# Estimates from a network trained on simulations for known or invented materials (not first-principles results)

HgSn4Mg7Se16 (space group P-1), (101) surface, from the bulk band edges by ML-hybrid DFT (HSE06) => ionization potential 6.3 eV
Y3Rb2BO4N2 (space group R-3m), (10-11) surface, from the bulk band edges by ML-hybrid DFT (HSE06) => ionization potential 3.6 eV
Ni2Li14O9 (space group P-3), (0001) surface, from the bulk band edges by ML-r²SCAN+U => ionization potential 3.2 eV
PdK2C2 (space group P-3m1), (21-30) surface, from the bulk band edges by ML-hybrid DFT (HSE06) => ionization potential 3.6 eV
SnScCuSe2S (space group Cmcm), (010) surface, from the bulk band edges by ML-hybrid DFT (HSE06) => ionization potential 4.8 eV
Rb4Si2HgTe9 (space group I4/mcm), (211) surface, from the bulk band edges by ML-r²SCAN+rVV10 => ionization potential 4.4 eV
ordered Hg0.25Cd0.75Se (space group I-42m), (001) surface, from the bulk band edges by ML-hybrid DFT (HSE06) => ionization potential 5.9 eV
MgCd2O3 (space group Imm2), (100) surface, from the bulk band edges by ML-hybrid DFT (HSE06) => ionization potential 6.5 eV